Y2Pt8Sc (Amm2) by ML-DFT (r2SCAN) -> R(550 nm) 58.7 %
Nb4Ge13Ir12 (Cmm2) by ML-DFT (r2SCAN) -> R(550 nm) 49.0 %
Ca2YAs3Rh15 (Immm) by ML-DFT (r2SCAN) -> R(550 nm) 63.2 %
Ru2Ni5Ge (Cmcm) by ML-DFT (r2SCAN) -> R(550 nm) 66.3 %
Sr8Mg4Al3Ga9 (R-3m) by ML-DFT (r2SCAN) -> R(550 nm) 59.6 %
YZr2Ni3 (P4/mmm) by ML-DFT (r2SCAN) -> R(550 nm) 43.0 %
BaMgGa2 (Cmcm) by ML-DFT (r2SCAN) -> R(550 nm) 53.0 %
Sn4Ge4Au7O (P42/mnm) by ML-DFT (r2SCAN) -> R(550 nm) 71.9 %